Estimated by a model fitted to DFT

rutile TiO₂, As diffusing interstitially, q = -1
functional: ML-r2SCAN
migration barrier: 0.96 eV

beta-Si₃N₄ (#176), Hf_Si–Sb_Si center
functional: surrogate HSE06
pair binding energy (positive if bound) for (Hf_Si–Sb_Si)[2-] from Hf_Si[-] + Sb_Si[-]: 0.29 eV

Ge, Bi_Ge–Cuᵢ center
functional: surrogate HSE06
pair binding energy (positive if bound) for Fermi level at the conduction band minimum: -0.04 eV

alpha-Al₂O₃ (#167), Fe_Al–Ge_Al center
functional: ML-estimated HSE06
remark: shallow levels aren't counted
triple acceptor level (2-/3-) above Ev: 7.68 eV

HfZrO4 (Pc), K on Hf's site next to interstitial Cr, an ordered alloy
functional: ML-estimated HSE06
pair binding energy (positive if bound) for (K_Hf–Crᵢ)[3+] from K_Hf[-] + Crᵢ[4+]: 1.77 eV

rhombohedral YOF, As diffusing interstitially, q = -1
functional: surrogate r2SCAN
migration barrier: 1.2 eV

alpha-quartz SiO₂, Na_Si–Zr_Si center
functional: estimated HSE06
remark: shallow levels aren't counted
triple acceptor level (2-/3-) above Ev: 4.25 eV

4H-SiC, Cl_C–Cuᵢ center
functional: estimated HSE06
pair binding energy (positive if bound) for neutral pair from neutral constituents: 1.69 eV